Rough figures, taken from calculations and perturbed at random

formula & symmetry & system & method & remark & location of ε(+1/0) above the valence band edge [eV] \\
\hline
o-HfO2 & Pca21 & Al on the Hf site & approximate HSE06 & the host may rearrange around Al_Hf(+1) & 0.49 \\